* Pd2B/α-Ga2O3 (11-20) Schottky contact: ML-r2SCAN with HSE06 band edges (remark: this method failed a lab check) n-type Schottky barrier height 0.65 eV
* Zr2Rh/Ge (111) Schottky contact: ML-r2SCAN with HSE06 band edges (remark: this method failed a lab check) n-type Schottky barrier height 0.46 eV
* MoNi3 on ZnTe(001): ML-r2SCAN with HSE06 band edges (remark: this method failed a lab check) n-type Schottky barrier height 1.48 eV
* VIr on InGaAs2(110): ML-r2SCAN with HSE06 band edges (remark: this method failed a lab check) n-type Schottky barrier height -0.11 eV
* Zr2Cu on O-terminated diamond(111): ML-r2SCAN with HSE06 band edges (remark: this method failed a lab check) n-type Schottky barrier height 3.75 eV
* TiPt3 on Si(110): ML-r2SCAN with HSE06 band edges (remark: this method failed a lab check) n-type Schottky barrier height 0.64 eV
* PtTe on CdTe(001): ML-r2SCAN with HSE06 band edges (remark: this method failed a lab check) n-type Schottky barrier height 0.70 eV
* NbO/Si (110) Schottky contact, with segregated Y: ML-r2SCAN with HSE06 band edges (remark: this method failed a lab check) n-type Schottky barrier height 0.35 eV
* ScPd3 on Ge(111): ML-r2SCAN with HSE06 band edges (remark: this method failed a lab check) n-type Schottky barrier height 0.58 eV
* V/AlGaN2 (000-1) Schottky contact: ML-r2SCAN with HSE06 band edges (remark: this method failed a lab check) n-type Schottky barrier height 1.44 eV
* CoAl/Ge (001) Schottky contact: ML-r2SCAN with HSE06 band edges (remark: this method failed a lab check) n-type Schottky barrier height 0.53 eV
* V4As3/GaN (000-1) Schottky contact: ML-r2SCAN with HSE06 band edges (remark: this method failed a lab check) n-type Schottky barrier height 0.85 eV
* Ru2P/CdSe (000-1) Schottky contact: ML-r2SCAN with HSE06 band edges (remark: this method failed a lab check) n-type Schottky barrier height 0.22 eV
* W2B/Ga2AsSb (110) Schottky contact: ML-r2SCAN with HSE06 band edges (remark: this method failed a lab check) n-type Schottky barrier height -0.01 eV
* ScB12/Si (111) Schottky contact: ML-r2SCAN with HSE06 band edges (remark: this method failed a lab check) n-type Schottky barrier height 0.42 eV
* YIn3 on β-Ga2O3(-201): ML-r2SCAN with HSE06 band edges (remark: this method failed a lab check) n-type Schottky barrier height -0.17 eV